ML-r2SCAN+rVV10 with HSE06 band edges gives a K atom occupying a Ba lattice site in Ba$_{2}$Sb$_{2}$Zn [Ibam] (remark: further charges may be stable) an acceptor ionization energy (0/1-) of 0.0 eV.
ML-r2SCAN with HSE06 band edges gives a C atom occupying an O lattice site in B$_{2}$CsO$_{6}$Ta [Pmn2$_{1}$] (remark: further charges may be stable) an acceptor ionization energy (0/1-) of 3.1 eV.
ML-DD-RSH-CAM gives a Rb vacancy defect in Cu$_{3}$RbSe$_{2}$ [P$\bar{3}$m1] (remark: further charges may be stable) an acceptor ionization energy (0/1-) of 0.4 eV.
ML-HSE gives a vanadium atom occupying an Ag lattice site in AgCuSb$_{2}$Se$_{4}$ [P$\bar{1}$] (remark: further charges may be stable) an acceptor ionization energy (0/1-) of 1.1 eV.
ML-HSE gives an As atom occupying a Se lattice site in Al$_{2}$SbSe$_{4}$ [P4/nnc] (remark: further charges may be stable) an acceptor ionization energy (0/1-) of 0.7 eV.
ML-HSE gives O vacancy in MgZnO2 [R3m] (remark: further charges may be stable) an acceptor ionization energy (0/1-) of 4.1 eV.
ML-r2SCAN with HSE06 band edges predicts that a Mg atom occupying a Fe lattice site in CoFeLi$_{4}$S$_{4}$ [P$\bar{4}$2m] (remark: further charges may be stable) has an acceptor ionization energy (0/1-) of 1.0 eV.
ML-HSE predicts that Gd on the Sc site in gadolinium scandium oxide [Cmcm] (remark: further charges may be stable) has an acceptor ionization energy (0/1-) of 5.0 eV.
ML-r2SCAN with HSE06 band edges predicts that a Cd atom occupying a Sc lattice site in O$_{6}$Sc$_{3}$Y [Ia$\bar{3}$] (remark: further charges may be stable) has an acceptor ionization energy (0/1-) of 1.0 eV.
ML-r2SCAN+rVV10 with HSE06 band edges predicts that N on Se's site in Zn4Te3Se [P-43m] (remark: further charges may be stable) has an acceptor ionization energy (0/1-) of 0.1 eV.
ML-r2SCAN with HSE06 band edges predicts that a Cl atom occupying an O lattice site in MgO$_{4}$Zn$_{3}$ [R3m] (remark: further charges may be stable) has an acceptor ionization energy (0/1-) of 3.4 eV.
ML-HSE gives Se on the In site in In$_{2}$SeSi [I$\bar{4}$2d] (remark: further charges may be stable) an acceptor ionization energy (0/1-) of 0.6 eV.